Estimates, from a fitted model

Columns: ML-estimated lattice parameter a [Å]; ML-estimated ΔH_f [eV/atom]; ML-estimated Debye characteristic temperature [K]; ML-estimated bulk modulus [GPa]; ML-estimated thermal conductivity [W/(cm K)]
Nb2AsB0.6C0.4 [P63/mmc] 3.357 -0.77 501 210 0.249
Zn0.8SCo0.2 [P63mc] 4.303 -0.92 332 73 0.0466
SnIr2Pd [Fm-3m] 5.802 -0.23 249 240 0.342
Cu0.71Ag0.29I [F-43m] 6.150 -0.35 146 33 0.0067
Zr2CoPdSb2 [I-42d] 6.71 -0.86 345 130 0.062
Li2YBr6 [P-3m1] 6.206 -1.91 171 17 0.0092
SrMn1.87Cr0.13BiO6 [P4mm] 4.250 -2.11 396 110 0.0185
Rb2LiVCl6 [Fm-3m] 9.07 -1.99 210 22 0.0094
Ta5IrP2 [I4/mcm] 7.56 -0.71 299 260 0.064
K2BaMn(PO4)2 [P-3m1] 5.514 -2.76 395 62 0.0179
LaSe4Tl [P4/nbm] 7.56 -1.08 184 37 0.0069
LiMo3O8Tm [P3m1] 5.734 -2.50 469 150 0.0419
YV6Cd6 [P6/mmm] 6.79 0.01 322 110 0.084
YBaCrO4 [I4/mmm] 4.241 -3.18 460 130 0.0271
Nb0.24Mo0.76B2 [P6/mmm] 3.064 -0.46 732 280 0.50
HoGe2Ru2 [I4/mmm] 4.184 -0.67 293 140 0.201
ScGa4Ti2 [I4/mmm] 6.73 -0.55 401 100 0.178
PbMo0.12W0.88O4 [I41/a] 5.596 -1.91 222 64 0.0151
SrTiF6 [R-3m] 7.09 -3.85 350 54 0.0203
YbGeTe [P4/nmm] 4.469 -1.05 208 51 0.0286
Mg0.8Cu0.2WFeO4 [Fd-3m] 8.53 -2.13 435 150 0.0426
B2Pt3Y [P6/mmm] 5.317 -0.64 347 220 0.219
YbZn0.03Ga0.97 [P4/mmm] 4.249 -0.58 222 55 0.155
Ba3Mg2Ag2P4 [P-3m1] 4.491 -0.93 287 51 0.0165